Pm-3m Ti3InN(100) deposited on P4/nmm bismuth oxyfluoride (001) by ML-r²SCAN+rVV10 (remark: this method failed a lab check) → ideal work of separation 1.79 J m⁻²
Fm-3m KCl(110) on Fd-3m ZnCr2O4(100) by ML-r²SCAN+rVV10 (remark: this method failed a lab check) → ideal work of separation 0.95 J m⁻²
R-3m SrZrN2(10-14) on Pnma TiSi(001), fit 4 by ML-r²SCAN+rVV10 (remark: this method failed a lab check) → ideal work of separation 1.71 J m⁻²
Fm-3m AgBr(110) on I-42d CuGaSe2(101) by ML-r²SCAN+rVV10 (remark: this method failed a lab check) → ideal work of separation 0.65 J m⁻²
F-43m ZnS(110) on I4/mmm Y2BiO2(103) by ML-r²SCAN+rVV10 (remark: this method failed a lab check) → ideal work of separation 0.80 J m⁻²
P63/mmc Tm(0001) on I41/a BaMoO4(112) by ML-r²SCAN+rVV10 (remark: this method failed a lab check) → ideal work of separation 2.36 J m⁻²
Pm-3m ZrIr3(100) deposited on Ia-3 indium oxide (110) by ML-r²SCAN+rVV10 (remark: this method failed a lab check) → ideal work of separation 2.84 J m⁻²
Pnma Ni2Si(100) on Pnma InSbS3(001) by ML-r²SCAN+rVV10 (remark: this method failed a lab check) → ideal work of separation 1.49 J m⁻²
Pm-3m YPd3(100) deposited on P-62m Pd2Ge(11-21) by ML-r²SCAN+rVV10 (remark: this method failed a lab check) → ideal work of separation 3.25 J m⁻²
R-3m RbDyS2(10-14) deposited on C2/m zinc pyrovanadate (110) by ML-r²SCAN+rVV10 (remark: this method failed a lab check) → ideal work of separation 0.75 J m⁻²
Fm-3m strontium fluoride (111) deposited on I4/mcm barium ditelluride (112) by ML-r²SCAN+rVV10 (remark: this method failed a lab check) → ideal work of separation 0.51 J m⁻²
F-43m gallium arsenide (110) deposited on P3_121 gallium arsenate (01-12) by ML-r²SCAN+rVV10 (remark: this method failed a lab check) → ideal work of separation 0.87 J m⁻²
P6/mmm BaAg5(11-21) deposited on Cmcm zirconium digermanide (010) by ML-r²SCAN+rVV10 (remark: this method failed a lab check) → ideal work of separation 1.96 J m⁻²
Pnma platinum silicide (011) deposited on I4/mmm Gd2BiO2(101) by ML-r²SCAN+rVV10 (remark: this method failed a lab check) → ideal work of separation 1.60 J m⁻²
I4_1md niobium phosphide (101) deposited on Cmm2 V2MoO8(010) by ML-r²SCAN+rVV10 (remark: this method failed a lab check) → ideal work of separation 2.51 J m⁻²
Pm-3m FeCo(110) deposited on P6/mmm tantalum diboride (0001), fit 3 by ML-r²SCAN+rVV10 (remark: this method failed a lab check) → ideal work of separation 5.32 J m⁻²
I4/mcm pentavanadium trisilicide (100) deposited on P4/mcc niobium tetratelluride (100) by ML-r²SCAN+rVV10 (remark: this method failed a lab check) → ideal work of separation 2.43 J m⁻²
Fdd2 PdF4(110) on C2/m HgCdO2(11-1) by ML-r²SCAN+rVV10 (remark: this method failed a lab check) → ideal work of separation 1.00 J m⁻²
P6/mmm YSi2(10-10) on Pm-3m NbIr3(110) by ML-r²SCAN+rVV10 (remark: this method failed a lab check) → ideal work of separation 5.28 J m⁻²
F-43m aluminum antimonide (110) deposited on Fd-3m silver molybdate (110) by ML-r²SCAN+rVV10 (remark: this method failed a lab check) → ideal work of separation 1.52 J m⁻²
P4_2/mnm magnesium hydride (110) deposited on R-3m bismuth telluride (0001) by ML-r²SCAN+rVV10 (remark: this method failed a lab check) → ideal work of separation 0.24 J m⁻²
Cmcm Fe3Al2Si4(010) on P42/mnm TiO2(101), fit 2 by ML-r²SCAN+rVV10 (remark: this method failed a lab check) → ideal work of separation 2.17 J m⁻²
Pm-3n V3Sn(100) deposited on R-3c gallium oxide (0001) by ML-r²SCAN+rVV10 (remark: this method failed a lab check) → ideal work of separation 2.51 J m⁻²
I23 Bi12SiO20(100) on Pm-3m CsHgF3(100) by ML-r²SCAN+rVV10 (remark: this method failed a lab check) → ideal work of separation 1.09 J m⁻²
Pm-3m potassium magnesium fluoride (100) deposited on P4_2/mnm tin dioxide (100) by ML-r²SCAN+rVV10 (remark: this method failed a lab check) → ideal work of separation 0.81 J m⁻²
P-3m1 GST(0001) deposited on P2_13 RuGe(100) by ML-r²SCAN+rVV10 (remark: this method failed a lab check) → ideal work of separation 1.34 J m⁻²
I4_1/amd tin(110) deposited on F-43m silicon carbide (110) by ML-r²SCAN+rVV10 (remark: this method failed a lab check) → ideal work of separation 1.98 J m⁻²
Pm-3n Nb3Te(111) deposited on P2_13 RuGe(110) by ML-r²SCAN+rVV10 (remark: this method failed a lab check) → ideal work of separation 4.13 J m⁻²
Fm-3m lead(110) deposited on Pnma BaCu2Se2(001) by ML-r²SCAN+rVV10 (remark: this method failed a lab check) → ideal work of separation 1.05 J m⁻²
I-42m Cu2ZnGeS4(110) on R-3m CuAlO2(01-12) by ML-r²SCAN+rVV10 (remark: this method failed a lab check) → ideal work of separation 0.63 J m⁻²
F-43m beryllium telluride (111)B deposited on Pmn2_1 Fe2MgSiSe4(010) by ML-r²SCAN+rVV10 (remark: this method failed a lab check) → ideal work of separation 0.64 J m⁻²
P4_2/mnm germanium dioxide (100) deposited on Pm-3m barium zirconate (100) by ML-r²SCAN+rVV10 (remark: this method failed a lab check) → ideal work of separation 0.99 J m⁻²